These calculated values have been blurred a little, so none is exact.

[approximate r²SCAN] The unrelaxed work of adhesion for crystalline Ti3V deposited on amorphous HfO2 (remark: a learned potential made the glass) is 5.08 J/m².
For crystalline Nb deposited on amorphous HfO2 (remark: a learned potential made the glass), we find the approximate r²SCAN unrelaxed work of adhesion to be 2.7 J/m².
Method: approximate r²SCAN; property: unrelaxed work of adhesion; structure: Nb3Al deposited on amorphous Al2O3 (remark: a learned potential made the glass); value: about 2.35 J/m².
For the unrelaxed work of adhesion of Be3Tl deposited on amorphous ZrO2 (remark: a learned potential made the glass), approximate r²SCAN yields about 2.38 J/m².
Based on approximate r²SCAN+rVV10, the rigid work of separation for Cu(100)/1L MoSe2 is estimated at 0.8 J/m².
Estimated rigid work of separation for Ru(10-10)/1L BiOI (approximate r²SCAN+rVV10): 1.0 J/m².
In the case of crystalline Hf3ZrC4 deposited on amorphous ZrO2, with 4.5 O/nm² at the interface (remark: a learned potential made the glass), the unrelaxed work of adhesion from approximate r²SCAN is 4.0 J/m².
Based on approximate r²SCAN+rVV10, the rigid work of separation for Au(111)/1L GaTe is estimated at 0.97 J/m².
The short answer is that the approximate r²SCAN unrelaxed work of adhesion for crystalline NbTiC2 deposited on amorphous HfO2, with 2 O/nm² at the interface (remark: a learned potential made the glass) is 3.81 J/m².
The approximate r²SCAN functional places the unrelaxed work of adhesion for Ru3Cr deposited on amorphous SiO2 (remark: a learned potential made the glass) at 1.07 J/m².
The approximate r²SCAN unrelaxed work of adhesion for crystalline W3TaN4 deposited on amorphous Al2O3, with 2 O/nm² at the interface (remark: a learned potential made the glass) is 1.23 J/m².
In approximate r²SCAN+rVV10, the rigid work of separation associated with Ir(111)/1L WSe2 is about 0.96 J/m².
In the approximate r²SCAN+rVV10 description of monolayer ZrSe2 on Pd(111), the rigid work of separation is about 1.76 J/m².
Based on approximate r²SCAN, the unrelaxed work of adhesion for crystalline W3MoN4 deposited on amorphous Al2O3 (remark: a learned potential made the glass) is estimated at about 0.9 J/m².
